# Output of a DFT surrogate for materials that may not exist (not simulated directly)

At the ML-r2SCAN+rVV10 with HSE06 band edges level, Ir(111)/Na₂O(111) (antifluorite structure) shows an electron barrier height of 2.64 eV.
At the ML-r2SCAN+rVV10 with HSE06 band edges level, Cu(001)/NaF(110) (rock salt structure) shows an electron barrier height of 3.41 eV.
According to ML-r2SCAN+rVV10 with HSE06 band edges, Na(110)/LaGaO₃(120) (orthorhombic perovskite structure) has an electron barrier height of 1.55 eV.
According to ML-r2SCAN+rVV10 with HSE06 band edges, CuPd(110)/Sb₂O₃(100) (valentinite structure) has an electron barrier height of 1.40 eV.
According to ML-r2SCAN+rVV10 with HSE06 band edges, CuZn(110)/SrF₂(111) (fluorite structure) has an electron barrier height of 3.59 eV.
According to ML-r2SCAN+rVV10 with HSE06 band edges, Al₃Sc(111)/SrF₂(111) (fluorite structure) has an electron barrier height of 2.60 eV.
At the ML-r2SCAN+rVV10 with HSE06 band edges level, Pb(111) on Sr-ended SrHfO3(101) (orthorhombic perovskite structure) shows an electron barrier height of 2.82 eV.
At the ML-r2SCAN+rVV10 with HSE06 band edges level, Cu₃Au(111)/LiF(001) (rock salt structure) shows an electron barrier height of 6.42 eV.
At the ML-r2SCAN+rVV10 with HSE06 band edges level, Os(0001)/LaScO₃(010) (orthorhombic perovskite structure) shows an electron barrier height of 3.13 eV.
At the ML-r2SCAN+rVV10 with HSE06 band edges level, Bi(0001) on Sr-ended SrHfO3(010) (orthorhombic perovskite structure) shows an electron barrier height of 3.57 eV.
At the ML-r2SCAN+rVV10 with HSE06 band edges level, Cu(001) on AlF3(11−20) (rhombohedral trifluoride structure) shows an electron barrier height of 1.65 eV.
At the ML-r2SCAN+rVV10 with HSE06 band edges level, Ag(111)/K-terminated KMgF₃(001) (cubic perovskite structure) shows an electron barrier height of 5.52 eV.
At the ML-r2SCAN+rVV10 with HSE06 band edges level, Re(0001)/HfO₂(001) (baddeleyite structure) shows an electron barrier height of 1.80 eV.
At the ML-r2SCAN+rVV10 with HSE06 band edges level, Mo(110) on ZrO2(111) (baddeleyite structure) shows an electron barrier height of 1.21 eV.
According to ML-r2SCAN+rVV10 with HSE06 band edges, CuZn(110)/SrHfO₃(001) (orthorhombic perovskite structure) has an electron barrier height of 2.17 eV.
At the ML-r2SCAN+rVV10 with HSE06 band edges level, Pt(001)/Sc₂O₃(110) (bixbyite structure) shows an electron barrier height of 3.01 eV.
According to ML-r2SCAN+rVV10 with HSE06 band edges, Ba(110) on Al2SiO5(001) (andalusite structure) has an electron barrier height of 1.94 eV.
According to ML-r2SCAN+rVV10 with HSE06 band edges, Au(001)/AlF₃(112̄0) (rhombohedral trifluoride structure) has an electron barrier height of 1.99 eV.
At the ML-r2SCAN+rVV10 with HSE06 band edges level, Zn(0001) on ZnO(10−10) (wurtzite structure) shows an electron barrier height of 0.03 eV.
At the ML-r2SCAN+rVV10 with HSE06 band edges level, W(110) on MgF2(100) (rutile structure) shows an electron barrier height of 2.86 eV.
At the ML-r2SCAN+rVV10 with HSE06 band edges level, La(001) on CaF2(111) (fluorite structure) shows an electron barrier height of 1.89 eV.
At the ML-r2SCAN+rVV10 with HSE06 band edges level, Ti(0001)/Ca-terminated CaZrO₃(010) (orthorhombic perovskite structure) shows an electron barrier height of 0.79 eV.
According to ML-r2SCAN+rVV10 with HSE06 band edges, Zn(0001)/Sr-terminated SrHfO₃(010) (orthorhombic perovskite structure) has an electron barrier height of 2.36 eV.
At the ML-r2SCAN+rVV10 with HSE06 band edges level, Cu3Au(111) on C(001) (diamond structure) shows an electron barrier height of 4.45 eV.
At the ML-r2SCAN+rVV10 with HSE06 band edges level, TiN(001)/BaO(001) (rock salt structure) shows an electron barrier height of 0.32 eV.
At the ML-r2SCAN+rVV10 with HSE06 band edges level, CuZn(110)/Zr-terminated CaZrO₃(010) (orthorhombic perovskite structure) shows an electron barrier height of 2.27 eV.
At the ML-r2SCAN+rVV10 with HSE06 band edges level, Sc(0001)/CaWO₄(001) (scheelite structure) shows an electron barrier height of 0.90 eV.
According to ML-r2SCAN+rVV10 with HSE06 band edges, Cu(001)/SrO(001) (rock salt structure) has an electron barrier height of 2.20 eV.
According to ML-r2SCAN+rVV10 with HSE06 band edges, Cd(0001) on YPO4(100) (zircon structure) has an electron barrier height of 3.16 eV.
At the ML-r2SCAN+rVV10 with HSE06 band edges level, Cd(0001)/NaTaO₃(010) (orthorhombic perovskite structure) shows an electron barrier height of 0.46 eV.
According to ML-r2SCAN+rVV10 with HSE06 band edges, Cr(110)/MgF₂(100) (rutile structure) has an electron barrier height of 2.75 eV.
According to ML-r2SCAN+rVV10 with HSE06 band edges, Ni(111) on ZrO2-ended BaZrO3(001) (cubic perovskite structure) has an electron barrier height of 1.85 eV.